Estimates, from a fitted model

Columns: ML-estimated longitudinal acoustic velocity [km/s]; ML-estimated characteristic Debye temperature [K]; ML-estimated highest optical phonon frequency [cm-1]
Li3AlCN = 9.1, 754, 890
cubic Ba0.92Ni4Sb5Sn7 (Im-3) = 4.28, 264, 210
Ti2MnN = 7.6, 556, 610
Y0.95Sc0.05 = 4.22, 242, 170
K2Si8O17 = 7.3, 606, 1200
ZnSb2Pd2O = 4.21, 223, 380
orthorhombic KZrAgS3 (Cmcm) = 4.15, 237, 340
CsBi4S6 = 2.97, 174, 290